Machine-learning estimates, not calculations

{"compound": "Hf0.5Zr0.5O2 in hafnia's polar orthorhombic form, with Hf and Zr in alternate (001) planes", "system": "hafnium vacancy beside yttrium at a zirconium site", "method": "estimated HSE06", "binding energy with the Fermi level at mid-gap [eV]": -0.4}